{"formula": "Hf24Sb16S60 glass", "xc": "ML-DFT-r2SCAN", "remark": "a learned potential made the glass", "static dielectric constant": 19}